Estimates, from a fitted model

# ML-estimated band gap [eV]; ML-estimated formation enthalpy [eV/atom]
Sm2Si0.4Ge1.6O7: 5.18 -3.0
Gd3AlTeO9: 4.73 -3.1
Zn0.76Mn0.24Ga2Se4: 2.41 -0.8
Te0.98PbSe0.02: 0.29 -0.37
Zn5GaIn0.98Cr0.02S8: 3.02 -1.0
Zr4Pb2O9F2: 3.79 -3.2
Fe2Mn(SeO)2: 0.80 -1.1
BaNa2Li4GeS6: 3.36 -1.4
Mn0.37Zn0.63CN2: 3.77 -0.15
Se3Te2Co: 0.79 -0.20
Cr2HgGe2Se6: 0.93 -0.51
Sn2SbI3O2: 1.74 -0.9
Li0.91Ag0.09GaSe2: 2.82 -1.0
CuIn0.7Ga0.3Se2: 1.15 -0.53
In2Bi3Se7I0.96Br0.04: 1.23 -0.44
AgAl0.83Ga0.17Te2: 2.01 -0.41